TaPt2/Ge(001) Schottky junction by ML-r²SCAN -> interfacial energy per unit area (γ_int) 0.9 J/m²
MgAu on 4H-SiC(000-1) by ML-r²SCAN -> interfacial energy per unit area (γ_int) 1.9 J/m²
ScAu/BP(110) Schottky junction by ML-r²SCAN -> interfacial energy per unit area (γ_int) 0.7 J/m²
PdSn/6H-SiC(0001) Schottky junction by ML-r²SCAN -> interfacial energy per unit area (γ_int) 1.7 J/m²
Ba on CdS(0001) by ML-r²SCAN -> interfacial energy per unit area (γ_int) -4.6 J/m²
Ta2Ni/ZnO(000-1) Schottky junction by ML-r²SCAN -> interfacial energy per unit area (γ_int) -1.8 J/m²
TaRu/AlGaN2(0001) Schottky junction by ML-r²SCAN -> interfacial energy per unit area (γ_int) 1.1 J/m²
V3Si on ZnTe(001) by ML-r²SCAN -> interfacial energy per unit area (γ_int) 1.3 J/m²
CuGa2 on AlN(000-1) by ML-r²SCAN -> interfacial energy per unit area (γ_int) 1.5 J/m²
CoGa/Ge(110) Schottky junction by ML-r²SCAN -> interfacial energy per unit area (γ_int) 0.8 J/m²
Gd5Si3/Ga2AsSb(001) Schottky junction by ML-r²SCAN -> interfacial energy per unit area (γ_int) -1.0 J/m²
MoIr3 on CdZnTe2(001) by ML-r²SCAN -> interfacial energy per unit area (γ_int) 1.5 J/m²
EuSi2/CdZnTe2(001) Schottky junction by ML-r²SCAN -> interfacial energy per unit area (γ_int) -0.5 J/m²
ZrNi2Si2 on O-terminated diamond(001) by ML-r²SCAN -> interfacial energy per unit area (γ_int) -3.2 J/m²
PdGa/Si(110) Schottky junction by ML-r²SCAN -> interfacial energy per unit area (γ_int) 0.8 J/m²
La3Sn7/Si(001) Schottky junction by ML-r²SCAN -> interfacial energy per unit area (γ_int) 0.6 J/m²
NbPd3/Si(110) Schottky junction by ML-r²SCAN -> interfacial energy per unit area (γ_int) -0.1 J/m²
Lu3Si5/3C-SiC(001) Schottky junction by ML-r²SCAN -> interfacial energy per unit area (γ_int) 1.7 J/m²
YAu on AlGaN2(10-10) by ML-r²SCAN -> interfacial energy per unit area (γ_int) -0.3 J/m²
NiAs/BP(110) Schottky junction by ML-r²SCAN -> interfacial energy per unit area (γ_int) 1.6 J/m²
TaB2 on Ge(001) by ML-r²SCAN -> interfacial energy per unit area (γ_int) 1.4 J/m²
Pt3Sn/AlGaSb2(001) Schottky junction by ML-r²SCAN -> interfacial energy per unit area (γ_int) -0.6 J/m²
Hf2Ni/GaAs(001) Schottky junction by ML-r²SCAN -> interfacial energy per unit area (γ_int) 0.0 J/m²
ZrAs/BP(110) Schottky junction by ML-r²SCAN -> interfacial energy per unit area (γ_int) 1.6 J/m²